Task: estimate the ML-r2SCAN meta-GGA result for Hf2Si on 4H-SiC(000-1).
Answer: specific interfacial energy 1.7 J/m²